Values estimated by a neural network for possibly hypothetical materials (not simulated directly):

formula	symmetry	system	theory	remark	result
orthorhombic SnIrBa(1 0 1)	Pnma, #62	-	ML-r2SCAN meta-GGA	-	E_vac − EF 2.19 eV
RaNb8O14	Pbam	-	ML-r2SCAN meta-GGA	-	estimated bandgap 0.25 eV
monoclinic Ti₄Tl₄OBr₁₂	C2/m, #12	-	ML-r²SCAN+U+rVV10	-	estimated bandgap 1.47 eV
Ga5Se8	Cmcm	Se migration by the vacancy mechanism, charge: -2, path: the easiest	ML-r²SCAN on a learned potential's paths	-	migration energy ΔEm 1.01 eV
Ca2Sn5	R-3m	-	ML-r²SCAN+rVV10	-	ΔHf -0.40 eV atom⁻¹
tetragonal Zr₃ScY₂As₆	I4/mmm, #139	-	ML-r2SCAN meta-GGA	-	ωp 4.29 eV
monoclinic Bi₂Fe₇Sr₇O₃₁	P2₁/c, #14	-	ML-HSE06 hybrid DFT	-	optical dielectric constant 4.19
melt-quenched amorphous BSnOx (B:Sn = 91:9)	-	-	ML-r²SCAN+rVV10	a learned potential made the glass	ΔEf -2.45 eV atom⁻¹
chalcopyrite magnesium germanium phosphide	-	silicon substitutional on phosphorus	ML-HSE06 hybrid DFT	further charges may be stable	E(0/1-) - E_VBM 0.92 eV
rhombohedral CaSr₃SO₃	R3, #146	-	ML-r²SCAN+rVV10	-	average linear thermal expansion coefficient at 300 K 11.9 ×10⁻⁶ K⁻¹
orthorhombic tricalcium uranate	Pmn2₁, #31	-	an ML model of a calculation of effective masses (r²SCAN on HSE06's structure, without spin-orbit coupling)	-	mean hole effective mass mh* 3.9 m_e
monoclinic MgBe₂As₂O₈	P2₁/c, #14	-	ML-r2SCAN meta-GGA	-	average lattice thermal conductivity κL at 300 K without isotope scattering (Boltzmann transport equation, r2SCAN) 8.5 W/mK